Machine-learning estimates for real and hypothetical materials (not simulated directly).

According to ML-HSE06 hybrid DFT, TeSeO₅ (space group P1̄) has a high-frequency dielectric constant ε_∞ of 4.0.
According to ML-HSE06 hybrid DFT, K₂MgFe(CN)₆ (space group P1̄) has a high-frequency dielectric constant ε_∞ of 2.6.
According to ML-r²SCAN+U and HSE06, K₂LaTi₂OsO₉ (space group P3̄m1) has a high-frequency dielectric constant ε_∞ of 6.1.
According to ML-r2SCAN meta-GGA, NaSiSnP₃ (space group P2₁/c) has a high-frequency dielectric constant ε_∞ of 8.